Formula & Symmetry & Functional & Square of the maximum thickness-mode electromechanical coupling factor [%] \\
\hline
rhombohedral Zn5Te4S & R3m, no. 160 & ML-r2SCAN+rVV10 and r2SCAN & 0.10 \\
cubic Ba3TeO6 (barium orthotellurate) & F-43m, no. 216 & ML-DFT-r2SCAN & 2.17 \\